Values estimated by a neural network for known or invented materials

YRuIn₂ (P2₁/m) by ML-r²SCAN → daylight through a 10 nm film 23.2 %
C₈H₁₆F₄O₂As (P1̄) by ML-r2SCAN+rVV10 → cohesive energy 4.21 eV/atom
Pb₂SO₅ (C2/c) by ML-r²SCAN → bulk over shear modulus 2.79
Ga₂NiCl₈ (C2/c) by ML-r2SCAN+U+rVV10 shifted to the HSE06 gap → refractive index at 589 nm (along c) 1.82
Ba2CeO4 (Pbam) by ML-HSE → predicted least direct gap with spin-orbit coupling 3.98 eV
Ca₂La₅Zn₅ (Pmmm) by ML-r²SCAN → resistivity times mean free path along worst axis 38.3 ×10⁻¹⁶ Ω m²
Ge₄CoGa₁₂ (Im3̄m) by ML-r²SCAN → interband ε2 (5 eV) 5.36
TaO(PO4) (Cmcm) by ML-r²SCAN → predicted least direct gap 3.80 eV